Estimated by a model fitted to DFT

formula  symmetry  system  theory  remark  result
monoclinic ZrO2  -  interstitial Cl in the first coordination shell of W occupying one Zr site  ML-predicted HSE06  shallow levels aren't counted  +3/+2 transition level relative to the CBM (downward) 3.21 eV
tetragonal rutile SnO2  -  Re on Sn's site next to interstitial H  estimated HSE06  shallow levels aren't counted  transition level below conduction band (+2/+1) 0.02 eV
m-HfO2  -  As on O's site next to Fe on Hf's site  estimated HSE06  shallow levels aren't counted  transition level below conduction band (-2/-3) 1.8 eV
α-Al2O3  R-3c  Na_Al-Ta_Al complex  ML-predicted HSE06  shallow levels aren't counted  -2/-3 level below the conduction band minimum 0.07 eV
hexagonal La2O3  -  La vacancy beside Nb substituting for La  estimated HSE06  shallow levels aren't counted  transition level below conduction band (+1/-1) 3.89 eV
Si2N2O  Cmc21  lithium in place of one silicon atom next to yttrium at a silicon site  surrogate HSE06  shallow levels aren't counted  depth of the +2/+1 level below the CBM 6.56 eV
4H-SiC  -  complex of an indium atom occupying a silicon site and silicon replacing a carbon atom  ML-HSE06  shallow levels aren't counted  CBM-referenced depth of ε(0/-1) 1.74 eV
β-Si3N4  -  Hf_Si-V_Si complex  ML-HSE06  shallow levels aren't counted  charge transition level (+1/0) below the conduction band minimum 5.66 eV